Estimated by a model fitted to DFT

* cubic BN, Cl_N-Si_B complex: estimated HSE06 (remark: shallow levels aren't counted) E_C − ε(0/-1) 0.23 eV
* LiTaO3 (R3c), Fe_i^+3, rhombohedral: ML-r2SCAN migration barrier 2.01 eV
* low quartz (SiO2), nearest-neighbour configuration of one B atom in place of a host Si atom and the Se_O substitutional defect: ML-HSE06 pair binding energy at total charge +3 3.87 eV
* ZB GaAs, As at an interstitial site and Na at an interstitial site side by side: ML-predicted HSE06 binding energy (Fermi level at the conduction band's bottom) 0.75 eV
* monoclinic Ga2O3, substitutional Al on the Ga sublattice paired with a Fe interstitial: surrogate HSE06 (remark: shallow levels aren't counted) +1/0 thermodynamic level below the CBM 0.44 eV
* baddeleyite-type HfO2, vanadium interstitial neighboring substitutional nitrogen on the oxygen site: estimated HSE06 pair binding energy (positive = bound) for (N_{O}–vanadium_{i}) (q = +2) formed from N_{O} (q = -1) + vanadium_{i} (q = +3) 1.63 eV
* diamond (C), pair made of a substitutional As dopant and a substitutional vanadium dopant: ML-predicted HSE06 hybrid DFT binding energy E_b (As_C^{+1} + vanadium_C^{-1} -> (As_C-vanadium_C)^{0}, > 0 is attractive) 1.39 eV
* rock-salt MgO, one Zr atom in place of a host Mg atom as a nearest neighbour of Cl occupying one O site: ML-predicted HSE06 binding energy (attraction positive) for Cl_O(+1) + Zr_Mg(0) + e⁻ → Cl_O–Zr_Mg(0) 0.56 eV
* hexagonal La2O3 (P-3m1), Ti_La substitution beside a Sc_La substitution: estimated HSE06 energy released by the reaction Sc_La(0) + Ti_La(0) → Sc_La–Ti_La(0) 0.14 eV
* BAs (F-43m), Mo_B + V_B complex in charge state 0, zinc-blende: ML-HSE06 migration energy 4.24 eV
* 2H-AlN, lithium interstitial paired with the vanadium interstitial: ML-estimated HSE06 (remark: shallow levels aren't counted) (2+/3+) charge transition level above the VBM 2.12 eV
* SiGe, ordered as zinc blende (the real alloy is random), S substituting for Si directly beside the P-on-Ge substitution: surrogate HSE06 complex binding energy for total charge 0 0.99 eV
* m-ZrO2, La at a site normally held by Zr directly beside an interstitial Li atom: ML-HSE06 binding energy (positive if they attract) (between neutral defects) 4.67 eV
* bixbyite Y2O3, nearest-neighbor pair of a K interstitial and a missing O atom: ML-estimated HSE06 binding energy of the +2 complex -0.13 eV
* wurtzite ZnO, Mo at a site normally held by Zn in the first coordination shell of Nb substituting for Zn: ML-HSE06 binding energy (positive if they attract) (Fermi level at the valence band's top) -2.95 eV
* bixbyite diindium trioxide (Ia-3), In vacancy next to vanadium in an interstitial position: ML-HSE06 (remark: shallow levels aren't counted) (+/2+) double donor level above the valence band 0.84 eV